# Neural-network predictions for known or invented materials (not first-principles results)

We ran ML-r2SCAN on ordered RbGa0.5Al0.5Sn2 [P21, monoclinic] and found that its direction-averaged phonon thermal conductivity of the isotopically pure crystal at 300 K from the Boltzmann transport equation with r2SCAN is 1.04 W/(m K).